| crystal | method | remark | result |
|---|---|---|---|
| Cd0.25Mg0.75Te/Cd0.8125Mg0.1875Te on CdTe(001) | ML-HSE06+SOC | this method failed a lab check | conduction band offset ΔEc (positive if lower in Cd0.25Mg0.75Te) -0.5 eV |
| MgSe1−xTex (x = 0.1875)/GaAs1−xPx (x = 0.1875) interface, strained to GaAs (001) | ML-HSE06+SOC | this method failed a lab check | conduction band offset ΔEc (positive if lower in MgSe0.8125Te0.1875) -0.3 eV |